Machine-learning estimates, not calculations

{"formula": "Pmn21 WTe2(001) on R-3m RbHoS2(0001)", "xc": "ML-estimated r2SCAN+rVV10", "remark": "this method failed a lab check: work of separation", "interfacial work of separation [J m⁻²]": 0.2}